These calculated values have been blurred a little, so none is exact

approximate HSE06 run on monoclinic HfO2, scandium at a hafnium site beside lutetium at a hafnium site (remark: the host may rearrange around Lu_Hf–Sc_Hf(+1)) finished: E_C − ε(+1/0) = 5.26 eV
approximate HSE06 run on α-Al2O3 (space group R-3c), F on O's site next to Hf on Al's site (remark: some electrons of F_O–Hf_Al(-4) may be the host's own; some electrons of Hf_Al(-2) may be the host's own) finished: binding energy of the pair in charge state -4 = 3.03 eV
approximate HSE06 run on HfZrO4 (space group Pc), first-neighbour pair formed by Ta substituting for Hf and the Al_Zr substitutional defect, an ordered alloy (remark: the host may rearrange around Al_Zr–Ta_Hf(+2); the host may rearrange around Al_Zr(+1)) finished: binding energy (positive if they attract) (Al_Zr(+1) + Ta_Hf(+1) → Al_Zr–Ta_Hf(+2)) = -0.4 eV
approximate HSE06 run on diamond cubic Si (space group Fd-3m), complex of In on the Si sublattice and the Se-on-Si substitution at nearest-neighbour separation finished: +1/0 charge-state transition energy above the VBM = 0.81 eV
approximate HSE06 run on c-In2O3, Mo_In-Zn_In pair finished: transition level above valence band (+2/+1) = 2.12 eV
approximate HSE06 run on wurtzite GaN (space group P63mc), Sc occupying one Ga site in the first coordination shell of the H interstitial finished: equilibrium binding energy at mid-gap = 0.54 eV
approximate HSE06 run on 4H-SiC, substitutional B on the C site and a single As atom replacing Si side by side finished: binding energy (positive if they attract) (As_Si(+1) + B_C(0) → As_Si–B_C(+1)) = 0.78 eV
approximate HSE06 run on AlN (space group P63mc), interstitial Be diffusion, wurtzite, charge +2 (remark: The lowest form's or the saddle's largest moves, in the smaller cell and then in HSE06, add up to over 0.8 Å, so HSE06's value is less sure) finished: rate-limiting migration barrier (within the (0 0 1) plane) = 0.91 eV
approximate HSE06 run on monoclinic ZrO2, complex of the C_O substitutional defect and one C atom in place of a host O atom at nearest-neighbour separation (remark: a level of C_O–C_O may be missing) finished: transition level above valence band (+1/0) = 3.02 eV
approximate HSE06 run on α-quartz SiO2, N_O substitutional defect and the F_i defect side by side (remark: N_O–F_i can rearrange into a lower defect; F_i can rearrange into a lower defect) finished: neutral-state association energy = 2.46 eV
approximate HSE06 run on monoclinic Ga2O3, Ca-on-Ga substitution directly beside the Si-on-Ga substitution finished: equilibrium binding energy at the conduction band's bottom = 0.68 eV